Surrogate-model predictions

We ran surrogate HSE06 on interstitial K next to interstitial vanadium (V, which isn't a vacancy) in zinc-blende SiGe (space group F-43m) (an ordered alloy) (remark: shallow levels aren't counted) and found that its (2+/+) double donor level above the valence band is 0.58 eV.
We ran ML-HSE06 on Ga_i migration in ZnS (space group #216) (zinc-blende, singly positive) and found that its migration barrier is 1 eV.
When the tellurium-hydrogen pair (Te_As–H_i) in CuAu-I ordered In0.5Ga0.5As (space group #115) (ordered mixed crystal) is calculated with ML-HSE06, the E_bind for neutral pair from neutral constituents (positive = bound) is -0.19 eV.
We ran ML-predicted HSE06 on C on Zn's site next to P on O's site in wurtzite ZnO (space group P63mc) (remark: shallow levels aren't counted) and found that its (4+/3+) transition level above the valence band is 0.28 eV.